Crystal	Space group	Method	Estimated E_gap with SO coupling [eV]
FrNp2F8	C2/m, no. 12	ML-r²SCAN+U	0.0